| crystal | space group | functional | m<sub>h</sub>* [m0] |
|---|---|---|---|
| K2AgRhF6 | Fm-3m | ML-DFT-r2SCAN | 5.7 |
| Rb<sub>4</sub>TlCo<sub>3</sub>Cu<sub>4</sub>O<sub>12</sub> | I-4m2 | ML-DFT-r2SCAN | 2.52 |
| CsHgRhF<sub>6</sub> | P312 | ML-DFT-r2SCAN | 29.8 |
| CsSiSN<sub>4</sub>O | P-1 | ML-DFT-r2SCAN | 7.1 |